Approximate values: calculated results with some random noise added.

Note that the approximate HSE06 hybrid DFT E_bind ((W_Hf-Y_Hf)²⁻ from W_Hf¹⁻ + Y_Hf¹⁻, energy cost of separating the pair) for the W–Y complex (W_Hf–Y_Hf) in HZO (Pc, an ordered alloy) is about -0.32 eV.
Method: approximate HSE06 hybrid DFT; property: E_bind (E_F at midgap, energy cost of separating the pair); structure: the Cl–vacancy complex (Cl_Te–V_Te) in sphalerite-type cadmium telluride (remark: the host may rearrange around Cl_Te–v_Te(+1)); value: -0.7 eV.
Within approximate HSE06 hybrid DFT, the E_bind ((N_O-Li_i)¹⁺ from N_O⁰ + Li_i¹⁺, energy cost of separating the pair) for the N–Li complex (N_O–Li_i) in low quartz (silica) comes to about 0.10 eV.
Property: E_bind (E_F at midgap, energy cost of separating the pair); system: Al on Mg's site next to Na on Mg's site in MgO (Fm-3m); approximate HSE06 hybrid DFT value: 0.39 eV.
The entry for the C–H complex (C_O–H_i) in m-hafnia records the approximate HSE06 hybrid DFT E_bind ((C_O-H_i)³⁺ from C_O²⁺ + H_i¹⁺, energy cost of separating the pair) as 0.9 eV.
Going by approximate PBE0, the E_bind ((F_O-V_N)⁰ from F_O¹⁺ + V_N¹⁻, energy cost of separating the pair) for F on O's site next to a vacancy of N in Si2N2O (Cmc21) (remark: F_O–v_N(0) can rearrange into a lower defect; F_O–v_N can rearrange into a lower defect; v_N can rearrange into a lower defect) should be about 1.97 eV.
The table lists the approximate PBE0 E_bind ((N_O-V_O)²⁻ from N_O¹⁻ + V_O¹⁻, energy cost of separating the pair) for the N–vacancy complex (N_O–V_O) in cubic yttria as -0.35 eV.
For the E_bind ((B_Si-Ti_Si)¹⁻ from B_Si¹⁻ + Ti_Si⁰, energy cost of separating the pair) of the B–Ti complex (B_Si–Ti_Si) in β-silicon nitride (P63/m), approximate PBE0 yields -0.3 eV.
With approximate HSE06 hybrid DFT, the E_bind (E_F at the CBM, energy cost of separating the pair) for Y on Hf's site next to Y on Zr's site in HfZrO4 (Pc, an ordered alloy) is about -0.7 eV.
The approximate HSE06 hybrid DFT E_bind ((Al_Si-C_i)¹⁻ from Al_Si¹⁻ + C_i⁰, energy cost of separating the pair) for the Al–C complex (Al_Si–C_i) in 4H-silicon carbide is -0.3 eV.
With approximate PBE0, the E_bind ((C_O-Ca_Ga)²⁻ from C_O¹⁻ + Ca_Ga¹⁻, energy cost of separating the pair) for the C–Ca complex (C_O–Ca_Ga) in monoclinic gallium(III) oxide is -1.03 eV.
The approximate r2SCAN meta-GGA prediction for the E_bind ((Al_Si-V_O)¹⁺ from Al_Si¹⁻ + V_O²⁺, energy cost of separating the pair) of the Al–vacancy complex (Al_Si–V_O) in hafnon (hafnium silicate) is 0.7 eV.
